Values estimated by a neural network for possibly hypothetical materials (not simulated directly):

| compound | space group | functional | Debye temperature [K] |
|---|---|---|---|
| TaCoZn2 | Fm-3m | ML-r2SCAN meta-GGA | 317 |
| Ag1 Ti2 Zn1 | Fm-3m | ML-r2SCAN meta-GGA | 325 |
| Mo1 Sc1 | I4/m | ML-r2SCAN meta-GGA | 349 |
| Co2 Cr4 Fe2 Ge1 Si2 | P-421m | ML-r2SCAN meta-GGA | 555 |
| Hf1 O9 Sn4 Te1 | P3m1 | ML-r2SCAN meta-GGA | 341 |
| Hf2 Mo4 Ni6 Te3 | R3m | ML-r2SCAN meta-GGA | 302 |
| Co2 W1 Zn1 | I4/mmm | ML-r2SCAN meta-GGA | 399 |
| Al2 Cu4 O1 | P21/m | ML-r2SCAN meta-GGA | 391 |
| Sc5Ir4Ta | P4/mmm | ML-r2SCAN meta-GGA | 326 |
| Mg6 Sn2 Zn1 | P-62m | ML-r2SCAN meta-GGA | 290 |
| Fe1 Rh1 Si6 Zr3 | Pm | ML-r2SCAN meta-GGA | 521 |
| Al1 Sc4 Se8 | F-43m | ML-r2SCAN meta-GGA | 215 |
| FeV2O7 | P21 | ML-r²SCAN+U | 366 |
| Ga1 Sn3 Te4 Y8 | R-3m | ML-r²SCAN+rVV10 | 258 |
| In3 Sn1 Sr3 | C2/m | ML-r2SCAN meta-GGA | 203 |
| Al2 Se4 Sn1 | Cccm | ML-r²SCAN+rVV10 | 246 |
| Cd2 Hg1 Mg1 Te8 Zn4 | P3 | ML-r2SCAN meta-GGA | 187 |
| Cu1 Sc5 | C2/m | ML-r2SCAN meta-GGA | 370 |
| Bi1 Ca1 Ga1 | P63mc | ML-r²SCAN+rVV10 | 228 |
| TiCoPt2 | Fm-3m | ML-r2SCAN meta-GGA | 353 |
| Ba2Ge4TeSe7S2 | Ima2 | ML-r²SCAN+rVV10 | 184 |
| Mo1 S2 Te4 W2 | P3m1 | ML-r²SCAN+rVV10 | 227 |
| Cu1 Ir3 Zn4 | I4/mmm | ML-r2SCAN meta-GGA | 330 |
| Sb1 Zn4 | I4/m | ML-r2SCAN meta-GGA | 177 |